Calculated results with some random noise added

Task: estimate the approximate HSE06 result for S on the O sublattice in the first coordination shell of the Y_Hf substitutional defect in monoclinic HfO2 (remark: a level of S_O–Y_Hf may be missing).
Answer: charge transition level (+3/+1) below the conduction band minimum 4.38 eV